Output of a DFT surrogate for possibly hypothetical materials (not first-principles results).

Calculations on FO3V2 [No. 63] (at T = 300 K) with ML-r²SCAN+U yield a lattice thermal conductivity without isotope scattering of 20.0 W/(m·K).

With ML-r²SCAN, we obtain for CuF6Pd2 [No. 14] (remark: without LO-TO splitting) a maximum zone-center phonon frequency (no LO-TO splitting) of 522 cm⁻¹.

Calculations on the V_Sr⁰ defect in CaNO3PSr [No. 15] (μ_Sr at the Sr-rich limit) with ML-r²SCAN yield an E_form of 7.69 eV.

Calculations on AlN(000-1) contacted by YRh5 with ML-r²SCAN with HSE06 band edges (remark: this method failed a lab check) yield an n-type Schottky barrier of 2.20 eV.

With an ML model of a learned potential, we obtain for a-Ge33As10Se57 (at.%) a density (d) of 4.31 g/cm3.

Calculations on amorphous Si57Sc19Ta14Zr10 oxide with ML-r²SCAN with HSE06's shift (remark: a learned potential made the glass; this method failed a lab check) yield an estimated E_Tauc of 5.50 eV.

Calculations on BiK3O8V2 [No. 35] with ML-r²SCAN yield an estimated energy gap of 3.52 eV.

Calculations on the V_O⁰ defect in Ca2Cu3O5 [No. 160] (μ_O at the O-rich limit) with ML-r²SCAN+U yield an E_form of 1.96 eV.

Calculations on the trigonal Pr2O2Se(01-11)/tetragonal Bi2O2Te(101) interface with ML-r²SCAN+rVV10 (remark: this method failed a lab check) yield a work of interfacial separation of 0.56 J/m2.

With ML-r²SCAN, we obtain for amorphous Zn53Ge27Ga20 oxide (remark: a learned potential made the glass) a static dielectric constant ε0 of 11.2.

Calculations on Si0.125Ge0.875/Si0.6875Ge0.3125 on GaAs(110) with ML-HSE06 + SOC (remark: this method failed a lab check) yield a valence band offset of the first layer with respect to the second layer of 0.34 eV.

With ML-r²SCAN+rVV10 with HSE06 band edges, we obtain for the Sn_In defect in Ag2In2STe3 [No. 5] (remark: further charges may be stable) an ε(0/+) − Ev of 0.93 eV.

With ML-r²SCAN+rVV10, we obtain for Fd-3m LaNi2(100) on F-43m SiC(100), fit 2 (remark: this method failed a lab check) a work of interfacial separation of 4.40 J/m2.

Calculations on manganese dicyanamide (Mn(dca)2) with ML-HSE06 yield an estimated energy gap of 4.67 eV.

Calculations on a-(SiO2)0.593(SrO)0.349(Sc2O3)0.058 with an ML model of a learned potential yield a density (d) of 3.25 g/cm3.

Calculations on CrRuV4 [No. 156] with ML-HSE06 yield an estimated energy gap of 0.00 eV.

Calculations on BaCa3Pr4N4O4 [P-1] with ML-r²SCAN yield a K0 of 107 GPa.

Calculations on the CoFeTi(112) surface [No. 74] with ML-r²SCAN yield a surface energy σ of 2.58 J/m2.

With ML-r²SCAN+rVV10 with HSE06 band edges, we obtain for R-3c NaNO3(11-20) on R-3m LiCoO2(0001) a valence band offset of the film with respect to the substrate of -2.64 eV.

With ML-HSE06, we obtain for Li2MnS4Sn [No. 82] an estimated energy gap of 3.08 eV.

With ML-r²SCAN, we obtain for AlCl4Sr5 [No. 87] an elastic shear modulus of 15.9 GPa.

Calculations on FNbO3Zn [No. 11] (at T = 300 K) with ML-r²SCAN+U yield a lattice thermal conductivity without isotope scattering of 3.04 W/(m·K).

Calculations on F-43m ZnTe(100) on P42/mmc PtS(101) with ML-r²SCAN+rVV10 with HSE06 band edges yield a valence band offset of the film with respect to the substrate of 0.24 eV.

With ML-PBEsol + SOC, we obtain for N5Sc4Ta [No. 194] a ρ(300 K) of 31.2 μΩ-cm.